Properties predicted by machine learning for possibly hypothetical materials (not first-principles results):

## non-crystalline SiSrON (33.6 at.% Si, 3.7 at.% Sr, 46.4 at.% O and 16.3 at.% N)
ML-HSE06 hybrid DFT results
remark: a learned potential made the glass
estimated gap with tail states: 4.51 eV

## amorphous Ge32Sb33Te31Se4
ML-HSE06 hybrid DFT results
remark: a learned potential made the glass
estimated gap without tail states: 1.20 eV

## amorphous As81Ta19 oxynitride with 12% N
ML-HSE06 hybrid DFT results
remark: a learned potential made the glass
estimated gap with tail states: 3.61 eV

## non-crystalline SiMgON (22.2 at.% Si, 19.7 at.% Mg, 46.5 at.% O and 11.6 at.% N)
ML-r2SCAN meta-GGA results
remark: a learned potential made the glass
estimated gap with tail states: 3.43 eV

## amorphous As48Sc27Al25 oxide
ML-HSE06 hybrid DFT results
remark: a learned potential made the glass
estimated gap with tail states: 4.93 eV

## non-crystalline yttrium silicon aluminum strontium oxide (Si/(Y+Si+Al+Sr) = 0.41, Al/(Y+Si+Al+Sr) = 0.07, Sr/(Y+Si+Al+Sr) = 0.03)
ML-r2SCAN meta-GGA results
remark: a learned potential made the glass
estimated gap with tail states: 4.57 eV

## amorphous Ge oxynitride with 20% N
ML-r2SCAN meta-GGA results
remark: a learned potential made the glass
estimated gap with tail states: 2.72 eV

## non-crystalline SiTaYON (22.2 at.% Si, 8 at.% Ta, 3 at.% Y, 62.8 at.% O and 4 at.% N)
ML-HSE06 hybrid DFT results
remark: a learned potential made the glass
estimated gap with tail states: 4.45 eV

## non-crystalline Te-Sb-As (20 at.% Sb and 17 at.% As, balance Te)
ML-r2SCAN+D3 results
remark: a learned potential made the glass
estimated gap without tail states: 0.92 eV

## non-crystalline silicon magnesium oxide (Si0.96Mg0.04O1.96)
ML-HSE06 hybrid DFT results
remark: a learned potential made the glass
estimated gap with tail states: 6.13 eV

## amorphous Si86Ti14 oxide
ML-HSE06 hybrid DFT results
remark: a learned potential made the glass
estimated gap with tail states: 5.32 eV

## amorphous As71Si29 oxynitride with 36% N
ML-r2SCAN meta-GGA results
remark: a learned potential made the glass
estimated gap with tail states: 2.55 eV

## non-crystalline Te-Ga-Ge (27 at.% Ga and 18 at.% Ge, balance Te)
ML-HSE06 hybrid DFT results
remark: a learned potential made the glass
estimated gap without tail states: 1.57 eV

## amorphous As22Ga6Ge7Te38S27
ML-r2SCAN+D3 results
remark: a learned potential made the glass
estimated gap without tail states: 1.23 eV

## amorphous As72La28 oxynitride with 26% N
ML-HSE06 hybrid DFT results
remark: a learned potential made the glass
estimated gap with tail states: 3.66 eV

## non-crystalline GaScTaON (35.7 at.% Ga, 3.4 at.% Sc, 2.9 at.% Ta, 42.4 at.% O and 15.7 at.% N)
ML-HSE06 hybrid DFT results
remark: a learned potential made the glass
estimated gap with tail states: 3.42 eV